Surrogate-model predictions

GaF₃(011̄2) [R3̄c]/LiOH(001) [P4/nmm] interface; ML-estimated r2SCAN+rVV10; ideal work of separation 0.3 J/m²
P-62m TaN(10-11) on Pnma GdScO3(100); ML-estimated r2SCAN+rVV10 (remark: this method failed a lab check: work of separation); ideal work of separation 2.45 J/m²